compound	symmetry	method	bulk modulus [GPa]
MnSb<sub>2</sub>Te<sub>3</sub>S	P1	ML-r2SCAN+rVV10	27
Sc<sub>3</sub>AlIn<sub>4</sub>Ag<sub>2</sub>Te<sub>4</sub>S<sub>9</sub>	I-4	ML-r2SCAN+rVV10	37
SnO(NO<sub>3</sub>)<sub>2</sub>	Pmn2<sub>1</sub>	ML-r2SCAN+U+rVV10	23
Ba3MgO	Pm-3m	ML-r2SCAN+rVV10	27